- O6H3Br3Zn2 in Pca21: ML-r2SCAN+rVV10 mean electron effective mass 2.14 m_e
- MnInSbS4 in No. 85: ML-r2SCAN+rVV10 mean electron effective mass 0.68 m_e
- Cu2MnSnS4 in No. 121: ML-DFT (r2SCAN) mean electron effective mass 0.214 m_e
- Ca3SnF8 in No. 166: ML-r2SCAN+rVV10 mean electron effective mass 0.97 m_e
- Sr2SeO5 in No. 63: ML-DFT (r2SCAN) mean electron effective mass 0.63 m_e
- La3Ga5GeO14 in No. 143: ML-DFT (r2SCAN) mean electron effective mass 0.44 m_e
- PdCr(NH3)4O4 in No. 141: ML-r2SCAN+rVV10 mean electron effective mass 7.1 m_e
- ordered Cs2Te1.5S1.5 in No. 1: ML-r2SCAN+rVV10 mean electron effective mass 0.68 m_e
- BeAl2CdAg6O8 in Cm: ML-DFT (r2SCAN) mean electron effective mass 0.47 m_e
- RbSeO2F in No. 4: ML-DFT (r2SCAN) mean electron effective mass 2.28 m_e
- WB2O6 in Pmn21: ML-DFT (r2SCAN) mean electron effective mass 1.19 m_e
- TiTa3(PO4)6 in No. 1: ML-r2SCAN+U mean electron effective mass 6.4 m_e
- PuPSe4 in P-1: ML-r2SCAN+rVV10 mean electron effective mass 7.1 m_e
- Ac2CoNpO8 in P-1: ML-r2SCAN+U mean electron effective mass 9.4 m_e
- HgGa4As4Se in No. 8, carriers: electrons: ML-HSE06 with spin-orbit coupling where it matters, over all directions mean electron effective mass 0.062 m_e
- Li3Mn2AuO6 in No. 12: ML-DFT (r2SCAN) mean electron effective mass 2.05 m_e